Approximate values from a learned model for known or invented materials (not calculations)

InScTiZr (No. 129)
functional: ML-LDA
bulk modulus: 95 GPa